Predictions of a model fitted to DFT.

When a Na interstitial in BaTi5O11 [P21/c, #14] is calculated with an ML model of the study of a defect (r2SCAN, against HSE06's band edges, with one trapped carrier's self-interaction removed) (remark: further charges may be stable), the energy of formation of the defect with the Fermi energy at the gap centre, in the growth limit that favours it is -0.7 eV.

We ran ML-r2SCAN with HSE06 band edges on Cl on the O site in Ba3Al4O9 [P-1, #2] (growth conditions giving the lowest defect formation energy) (remark: further charges may be stable) and found that its defect formation energy at mid-gap is 0.6 eV.

When Rh on the Ge site in pyrochlore In2Ge2O7 (growth conditions giving the lowest defect formation energy) is calculated with ML-r2SCAN with HSE06 band edges (remark: further charges may be stable), the defect formation energy at mid-gap is 0.6 eV.

When K vacancy in KLi4TaO5 [P-1] (in the growth that favours it most) is calculated with ML-r2SCAN with HSE06 band edges (remark: further charges may be stable), the defect formation energy at mid-gap is -0.5 eV.

We ran ML-r2SCAN with HSE06 band edges on F on O's site in NaUO2(AsO4) [P-1] (in the growth that favours it most) (remark: further charges may be stable) and found that its defect formation energy at mid-gap is 0.3 eV.

We ran ML-r2SCAN with HSE06 band edges on Cl on the O site in YSc3O6 [P21/m, #11] (growth conditions giving the lowest defect formation energy) (remark: further charges may be stable) and found that its defect formation energy at mid-gap is 0.5 eV.

When a H interstitial in ZnGeO3 [R-3, #148] is calculated with an ML model of the study of a defect (r2SCAN, against HSE06's band edges) (remark: further charges may be stable), the energy of formation of the defect with the Fermi energy at the gap centre, in the growth limit that favours it is 0.2 eV.

We ran an ML model of the study of a defect (r2SCAN, against HSE06's band edges) on Bi on the Ti site in Ti2ON2 [P1, #1] (remark: further charges may be stable) and found that its energy of formation of the defect with the Fermi energy at the gap centre, in the growth limit that favours it is 3.9 eV.

When a Ne interstitial in Sr2AlNbO6 [Fm-3m, #225] is calculated with an ML model of the study of a defect (r2SCAN, against HSE06's band edges, with one trapped carrier's self-interaction removed) (remark: further charges may be stable), the energy of formation of the defect with the Fermi energy at the gap centre, in the growth limit that favours it is 4.2 eV.

When a H interstitial in Sc2Si2O7 [Fd-3m, #227] is calculated with an ML model of the study of a defect (r2SCAN, against HSE06's band edges, with one trapped carrier's self-interaction removed) (remark: further charges may be stable), the energy of formation of the defect with the Fermi energy at the gap centre, in the growth limit that favours it is 1.8 eV.

We ran ML-r2SCAN with HSE06 band edges on Te on Ag's site in YAgThTe4 [P21/m] (in the growth that favours it most) (remark: further charges may be stable) and found that its defect formation energy at mid-gap is 1.4 eV.

We ran ML-r2SCAN with HSE06 band edges on Pr on the Ca site in Ca2GeO4 [Pnma, #62] (growth conditions giving the lowest defect formation energy) (remark: further charges may be stable) and found that its defect formation energy at mid-gap is -0.5 eV.

We ran ML-r2SCAN with HSE06 band edges on a Cd self-interstitial in Cd3BeS4 [P-43m, #215] (growth conditions giving the lowest defect formation energy) (remark: further charges may be stable) and found that its defect formation energy at mid-gap is 1.5 eV.

We ran ML-r2SCAN with HSE06 band edges on a P monovacancy in Ca2P2O7 [C2/c, #15] (growth conditions giving the lowest defect formation energy) (remark: further charges may be stable) and found that its defect formation energy at mid-gap is 4.5 eV.

We ran ML-r2SCAN+rVV10 with HSE06 band edges on a Si monovacancy in Ba2SiTe4 [P21, #4] (growth conditions giving the lowest defect formation energy) (remark: further charges may be stable) and found that its defect formation energy at mid-gap is 1.4 eV.

When Na on Hg's site in Ca2YAgHg2O6 [P21/m] is calculated with an ML model of the study of a defect (r2SCAN, against HSE06's band edges) (remark: further charges may be stable), the energy of formation of the defect with the Fermi energy at the gap centre, in the growth limit that favours it is 0.6 eV.

When Cl on the O site in orthorhombic BiTaO4 is calculated with an ML model of the study of a defect (r2SCAN, against HSE06's band edges) (remark: further charges may be stable), the energy of formation of the defect with the Fermi energy at the gap centre, in the growth limit that favours it is 1.3 eV.

We ran ML-r2SCAN with HSE06 band edges on Ge on the As site in MgAs2 [I4122, #98] (growth conditions giving the lowest defect formation energy) (remark: further charges may be stable) and found that its defect formation energy at mid-gap is 1.4 eV.

We ran ML-r2SCAN with HSE06 band edges on a Mn self-interstitial in MoMn2P12 [C2/c, #15] (growth conditions giving the lowest defect formation energy) (remark: further charges may be stable) and found that its defect formation energy at mid-gap is 2.3 eV.

We ran ML-r2SCAN with HSE06 band edges on Sb on the Ge site in GeO2 [P42/mnm, #136] (growth conditions giving the lowest defect formation energy) (remark: further charges may be stable) and found that its defect formation energy at mid-gap is -0.2 eV.

We ran an ML model of the study of a defect (r2SCAN, against HSE06's band edges) on interstitial Be in Sc2Mo3O12 [Pbcn] (remark: further charges may be stable) and found that its energy of formation of the defect with the Fermi energy at the gap centre, in the growth limit that favours it is 0.1 eV.

When Fe on Co's site in ScTaCo2Sb2 [I-42d] is calculated with an ML model of the study of a defect (r2SCAN, against HSE06's band edges) (remark: further charges may be stable), the energy of formation of the defect with the Fermi energy at the gap centre, in the growth limit that favours it is 0.6 eV.

When As vacancy in GaGeAs [Imm2] (in the growth that favours it most) is calculated with ML-r2SCAN with HSE06 band edges (remark: further charges may be stable), the defect formation energy at mid-gap is 2.2 eV.

When a H interstitial in SiSeS [P21/c, #14] is calculated with an ML model of the study of a defect (r2SCAN+rVV10, against HSE06's band edges) (remark: further charges may be stable), the energy of formation of the defect with the Fermi energy at the gap centre, in the growth limit that favours it is 1.8 eV.

When Ni on the Al site in La3BeAlS7 [P63, #173] (growth conditions giving the lowest defect formation energy) is calculated with ML-r2SCAN with HSE06 band edges (remark: further charges may be stable), the defect formation energy at mid-gap is -0.2 eV.

When a Zn self-interstitial in Cd3ZnTe4 [Pmn21, #31] (growth conditions giving the lowest defect formation energy) is calculated with ML-r2SCAN with HSE06 band edges (remark: further charges may be stable), the defect formation energy at mid-gap is 1.5 eV.

We ran ML-r2SCAN+rVV10 with HSE06 band edges on a Zn self-interstitial in Mg5Be6Zn9S20 [Pm, #6] (growth conditions giving the lowest defect formation energy) (remark: further charges may be stable) and found that its defect formation energy at mid-gap is 2.5 eV.

We ran ML-r2SCAN with HSE06 band edges on an O self-interstitial in Ba3ZnMnO6 [Fmmm, #69] (growth conditions giving the lowest defect formation energy) (remark: further charges may be stable) and found that its defect formation energy at mid-gap is 1.6 eV.

When a C self-interstitial in C5H4ClNO3S [P21/c, #14] (growth conditions giving the lowest defect formation energy) is calculated with ML-r2SCAN with HSE06 band edges (remark: further charges may be stable), the defect formation energy at mid-gap is 3.3 eV.

We ran an ML model of the study of a defect (r2SCAN, against HSE06's band edges) on an O monovacancy in Hf3ZrO8 [I-42m, #121] (remark: further charges may be stable) and found that its energy of formation of the defect with the Fermi energy at the gap centre, in the growth limit that favours it is -1.5 eV.

We ran ML-r2SCAN+rVV10 with HSE06 band edges on Zr on Sc's site in BiScS3 [P21/m] (in the growth that favours it most) (remark: further charges may be stable) and found that its defect formation energy at mid-gap is -0.1 eV.

When W on the Sr site in SrTiSi2O7 [P21/c, #14] (growth conditions giving the lowest defect formation energy) is calculated with ML-r2SCAN with HSE06 band edges (remark: further charges may be stable), the defect formation energy at mid-gap is 0.5 eV.